Estimates, from a fitted model

ML-estimated direct band-gap energy [eV]
Li$_2$KAs (space group Fm-3m, no. 225) is 1.89
Ge$_{0.14}$Sn$_{0.86}$Te is 0.11
TiLaTlSe3 is 0.90
Al$_{0.1}$Ga$_{1.9}$O$_3$ (space group C2/m, no. 12) is 5.17
Pd3Ag2Si2Se8 is 1.42
Rb$_2$CsBO$_3$ is 4.33
Ga$_{0.3}$In$_{0.7}$Se is 1.35
Sc$_{0.1}$In$_{0.9}$AgO$_2$ is 2.95
Ge$_{0.59}$Al$_{0.41}$ is 0.98
Ni$_3$EuS$_4$ is 1.10
P$_2$S$_3$ is 3.30
GeS$_{0.59}$Se$_{0.41}$ (space group Pnma, no. 62) is 1.39
Si$_{0.954}$Bi$_{0.046}$ is 1.03
ZrTl3Rh3Se2S6 is 0.96
Al$_4$GeC$_4$ is 2.87
InP0.94Ir0.06 (space group F-43m) is 1.32
Ba2GdTaO6 is 5.07
LaErSe$_{2.5}$O$_{0.5}$ is 1.99
GeS$_{0.55}$Se$_{0.45}$ is 1.39
BaRb$_2$As$_2$O$_7$ is 5.82
Na$_2$WI$_6$ is 1.12
In$_{0.54}$Si$_{0.06}$Ge$_{0.36}$Pb$_{0.04}$ is 0.54
In$_2$AgI$_7$ is 2.41
In$_{0.85}$Ga$_{0.15}$As is 0.67
La$_{1.7}$Bi$_{0.3}$O$_3$ is 4.31
BaTi0.7Ge0.3O3 is 4.04
Cd$_3$Se$_2$Cl$_2$ is 3.20
Al$_2$MgSe$_4$ is 3.28
GaC is 2.95